Task: estimate the ML-r²SCAN result for the (02-21) surface of CuCo2Se3 [P3m1].
Answer: work function Φ 5.32 eV

Q: What does ML-HSE06 + spin-orbit coupling give for the interface of In0.25Al0.125Ga0.625N with GaN, pseudomorphic on AlN(0001) (remark: this method failed a lab check)?
A: The conduction band discontinuity ΔE_c (positive if higher in the second layer) is 0.60 eV.

Task: estimate the ML-HSE06 on a learned potential's paths result for Si vacancy hopping in monoclinic Y2Si2O7 [P2_1/c, No. 14] (ion charge: 2, path: the easiest).
Answer: E_m 1.89 eV

Task: estimate the ML-r2SCAN+D3 result for amorphous S46As27Se27 (remark: a learned potential made the glass).
Answer: formation energy E_f 0.01 eV per atom

Q: What does ML-r²SCAN give for Cu3Ag on amorphous HfO2 (remark: a learned potential made the glass)?
A: The ideal work of separation with unrelaxed surfaces is 0.89 J/m^2.

Q: What does ML-r2SCAN+rVV10 give for amorphous SnO2-Ga2O3-ZnO (molar ratio 67:11.7:21.2) (remark: a learned potential made the glass)?
A: The modulus of elasticity in tension is 124 GPa.

Q: What does ML-r2SCAN+rVV10 with HSE06 band edges give for ML TiS3 supported on TiS2 (remark: this method failed a lab check)?
A: The barrier height Φ_Bn is 0.88 eV.

Task: estimate the ML-r2SCAN+rVV10 result for TeHO2F [R3].
Answer: modulus of elasticity in shear 16.2 GPa

Q: What does ML-HSE give for Ta2Tl2V2MoO10 [R-3m]?
A: The electronic part of the relative permittivity (ε_el) is 6.42.

Q: What does an ML model of the study of adsorption in HSE06+D4 (starting from r2SCAN's structures) give for the (10-1) surface of La2RhAgGa [P21/m]?
A: The ΔE_ads of H (HSE06-D4) is -0.74 eV.

Task: estimate the ML-r2SCAN+rVV10 result for Pb(111) on Sn-ended CaSnO3(010) (orthorhombic perovskite structure) (remark: this method failed a lab check).
Answer: reversible work per unit area to separate the interface into two free surfaces 0.87 J/m^2

Task: estimate the ML-HSE result for a Se-on-N substitution (SeN) in monoclinic C4H12N6 [P2_1/c, No. 14] (remark: further charges may be stable).
Answer: (0/1-) acceptor level above the valence band 4.03 eV